Estimates for ideal, clean interfaces

## cubic Nb3Al2C (100) deposited on cubic LaPb3 (100)
ML-predicted r2SCAN+rVV10 results
work of separation: 2.43 J m⁻²

## Ga (010)/baddeleyite-structured HfO2 (111) stack
ML-predicted r2SCAN+rVV10 results
remark: this method failed a lab check: a work of adhesion's change between two substrates
work of separation: 0.67 J m⁻²

## orthorhombic HfSi (001) deposited on α-CaF2 (110)
ML-predicted r2SCAN+rVV10 results
remark: this method failed a lab check: work of separation
work of separation: 0.93 J m⁻²

## trigonal Sc2C (01-11) deposited on trigonal SrMg2N2 (0001)
ML-predicted r2SCAN+rVV10 results
remark: this method failed a lab check: work of separation
work of separation: 1.75 J m⁻²

## hexagonal Be (10-11) deposited on tetragonal La2O2Te (102)
ML-predicted r2SCAN+rVV10 results
remark: this method failed a lab check: work of separation
work of separation: 0.65 J m⁻²

## cubic MgAu (110) deposited on hexagonal MoSe2 (0001)
ML-predicted r2SCAN+rVV10 results
remark: this method failed a lab check: work of separation
work of separation: 0.62 J m⁻²

## rhombohedral Bi (01-12) deposited on hexagonal Co (10-10)
ML-predicted r2SCAN+rVV10 results
work of separation: 2.39 J m⁻²

## P6222 NbGe2(10-10) on Cmc21 HfGeTe4(010)
ML-predicted r2SCAN+rVV10 results
remark: this method failed a lab check: work of separation
work of separation: 0.92 J m⁻²